Surrogate-model predictions for real and hypothetical materials (not first-principles results).

ML-r2SCAN + spin-orbit coupling predicts that monoclinic C40H32Ta2O2 in C2 has a r2SCAN gap with the coupling of 1.99 eV.